Formula & Method & Remark & Predicted Tauc gap energy E_T [eV] \\
\hline
amorphous boron aluminum zirconium oxide (B0.49Al0.42Zr0.09O1.545) & ML-r²SCAN with HSE06's shift & a learned potential made the glass; this method failed a lab check & 5.80 \\
amorphous silicon boron magnesium oxide (Si0.43B0.41Mg0.16O1.635) & ML-r²SCAN with HSE06's shift & a learned potential made the glass; this method failed a lab check & 7.19 \\
amorphous Al38Hf33Si29 oxynitride with 12% N & ML-r²SCAN with HSE06's shift & a learned potential made the glass; this method failed a lab check & 4.98 \\
amorphous silicon boron germanium oxide (Si0.8B0.11Ge0.09O1.945) & ML-r²SCAN with HSE06's shift & a learned potential made the glass; this method failed a lab check & 6.75 \\
amorphous zirconium niobium lanthanum oxide (Zr0.53Nb0.33La0.14O2.095) & ML-r²SCAN with HSE06's shift & a learned potential made the glass; this method failed a lab check & 4.47 \\
amorphous hafnium zirconium calcium oxide (Hf0.47Zr0.32Ca0.21O1.79) & ML-r²SCAN with HSE06's shift & a learned potential made the glass; this method failed a lab check & 5.36 \\
amorphous Se-Ge-Sb-Zr (28 at.% Ge, 17 at.% Sb and 16 at.% Zr, balance Se) & ML-r²SCAN with HSE06's shift & a learned potential made the glass; this method failed a lab check & 0.94 \\
amorphous Se-Te-Ge (24 at.% Te and 20 at.% Ge, balance Se) & ML-r²SCAN with HSE06's shift & a learned potential made the glass; this method failed a lab check & 1.25 \\
amorphous Al-Hf-Se (21 at.% Hf and 5 at.% Se, balance Al) & ML-r²SCAN with HSE06's shift & a learned potential made the glass; this method failed a lab check & 2.44 \\
amorphous Cr55Ge27P18 oxide & ML-r²SCAN with HSE06's shift & a learned potential made the glass; this method failed a lab check & 3.88 \\
amorphous SiBON (27.8 at.% Si, 10.8 at.% B, 40.5 at.% O and 20.9 at.% N) & ML-r²SCAN with HSE06's shift & a learned potential made the glass; this method failed a lab check & 5.39 \\
amorphous Ge48Se42Te10 & ML-r²SCAN with HSE06's shift & a learned potential made the glass; this method failed a lab check & 0.75 \\